1. monoclinic Sc6Si3SeS2 [No. 12]: ML-DFT (r2SCAN) elastic stiffness constant C13 54 GPa
2. NdMgTiTl3Zn2 [Cm]: ML-DFT (r2SCAN) elastic stiffness constant C13 42 GPa
3. orthorhombic La11Cd2K5 [No. 38]: ML-DFT (r2SCAN) elastic stiffness constant C13 6 GPa
4. C12H13NOS [P21]: ML-r²SCAN+rVV10 elastic stiffness constant C13 7 GPa
5. Gd2VO4(PO4) [Pnma]: ML-DFT (r2SCAN) elastic stiffness constant C13 91 GPa
6. tetragonal NbCsTeO6 [No. 91]: ML-DFT (r2SCAN) elastic stiffness constant C13 64 GPa
7. tetragonal Rh5SnCr6Sc9Y6 [No. 139]: ML-DFT (r2SCAN) elastic stiffness constant C13 56 GPa
8. tetragonal Pt6Pd6La2Ca [No. 141]: ML-DFT (r2SCAN) elastic stiffness constant C13 113 GPa
9. Hf4CAs2Ga [P-3m1]: ML-DFT (r2SCAN) elastic stiffness constant C13 97 GPa
10. orthorhombic ThIn2O5 [No. 62]: ML-DFT (r2SCAN) elastic stiffness constant C13 122 GPa
11. tetragonal Li2ScLa2 [No. 127]: ML-DFT (r2SCAN) elastic stiffness constant C13 18 GPa
12. hexagonal Ru3KB2 [No. 191]: ML-DFT (r2SCAN) elastic stiffness constant C13 87 GPa
13. trigonal Au3Pd3Cu4Ga6Y2 [No. 143]: ML-DFT (r2SCAN) elastic stiffness constant C13 95 GPa
14. hexagonal Ti4BGeN2 [No. 187]: ML-DFT (r2SCAN) elastic stiffness constant C13 123 GPa
15. hexagonal RhNb4GeC2 [No. 187]: ML-DFT (r2SCAN) elastic stiffness constant C13 176 GPa
16. tetragonal LaMgAgAs2Pd10 [No. 139]: ML-DFT (r2SCAN) elastic stiffness constant C13 114 GPa